Throughout this document, values are a machine-learned model's estimates of what the named functional would produce, not calculations or measurements. Some random noise has been added.

What does ML-predicted r2SCAN meta-GGA give for the film-substrate work of separation (including relaxation, with the impurity remaining on the surface where it is more stable) of Ni(111) in contact with Ta-terminated tungsten carbide-structured TaN(0001) across an interface containing boron at a coverage of 0.46 ML (remark: not checked against measurements)? 5.2 J/m².
The predicted relaxed separation work (lower of the values for leaving the impurity on the film or on the substrate) for Ag(001)/ZnO(10-10) with 4.0 hydrogen atoms per square nanometre between film and substrate (remark: this method failed a lab check: a work of adhesion's change between two substrates), using ML-predicted r²SCAN+rVV10, is 1.1 J/m².
With ML-predicted r2SCAN meta-GGA, the relaxed work of separation for Tl(0001) deposited over boron at an areal density of 8.1 nm^-2 on TaSi2(10-11) (remark: not checked against measurements) is 0.78 J/m².
For the Na(110)/BaO(001) junction incorporating sulfur at an areal density of 5.7 nm^-2 (remark: not checked against measurements), we find the ML-predicted r2SCAN meta-GGA film-substrate work of separation (including relaxation, with the impurity remaining on the surface where it is more stable) to be 0.1 J/m².
ML-predicted HSE06 hybrid DFT | an interstitial vanadium atom bound to a vacant site bordered by three Bi in substitutional positions in germanium (Ge) | trap binding energy (last interstitial only, all species neutral, positive if trapped) | 1.7 eV
[ML-predicted HSE06 hybrid DFT] The binding energy (positive if they attract) (between neutral defects) for the F(O)-Ptᵢ complex in corundum (Al₂O₃) is 1.6 eV.
We report the ML-predicted r2SCAN meta-GGA segregation energy for one zinc atom in place of a host Ge atom sitting between the Tl film and the Ge(110) surface (remark: an idealized interface) as about -0.7 eV.
Method: ML-predicted HSE06 hybrid DFT; property: pair binding energy for neutral defects (positive if bound); structure: a substitutional iron impurity paired with a hydrogen interstitial in diamond cubic Si (Fd-3m); value: about 2.0 eV.
For reference, the ML-predicted r2SCAN meta-GGA segregation energy (negative when the best interface site is more stable than a site inside the semiconductor) for one antimony atom in place of a host Si atom located at the Si(001)/RhGa (relaxed from COD 1540930) boundary (remark: an idealized interface) is -0.8 eV.
For substitutional bismuth at the TiSi/SiGe(110) interface (remark: an idealized interface), the ML-predicted r2SCAN meta-GGA interface segregation energy (lowest-energy interface site minus semiconductor bulk site) is -2.0 eV.
The predicted segregation energy (dopant energy at the best interface site minus that inside the semiconductor) for an interstitial lithium atom at the boundary between Ge(111) and a film of Hf5Ge3 (remark: an idealized interface), using ML-predicted r2SCAN meta-GGA, is about -0.8 eV.
Estimated E$_{bind}$ (neutral pair from neutral constituents, energy released on pairing) for a W interstitial neighboring Ge-site As (W$_{\mathrm{i}}$–As$_{\mathrm{Ge}}$) in zinc-blende SiGe (F-43m, #216, compositionally ordered alloy) (ML-predicted HSE06 hybrid DFT): 0.47 eV.
ML-predicted r2SCAN meta-GGA predicts the dopant segregation energy (positive if the dopant prefers the semiconductor interior to every interface site) for an extra scandium atom between lattice sites at the interface of SiGe(110) with an overlayer of Sn (remark: an idealized interface) to be -1.6 eV.
What does ML-predicted HSE06 hybrid DFT give for the binding energy (positive if they attract) (between neutral defects) of the Se_Ge–Cu_Ge complex in germanium? 2.11 eV.
ML-predicted HSE06 hybrid DFT association energy (neutral defects, positive if bound) for a defect pair of a Se substitutional on S and a Mo self-interstitial (Se_S–Moᵢ) in 2H-molybdenum disulphide: -0.2 eV.
Based on ML-predicted HSE06 hybrid DFT, the E_b (neutral pair from neutral constituents, energy cost of separating the pair) for Ba on Ge's site next to F on Ge's site in diamond-cubic Ge (Fd-3m) is estimated at 3.4 eV.
Modelling a-Nb2O5 on Si(001) with a substitutional antimony atom at the interface (remark: an idealized interface; a learned potential made the glass) with ML-predicted r2SCAN meta-GGA, one finds that the interfacial dopant segregation energy is about -0.6 eV.
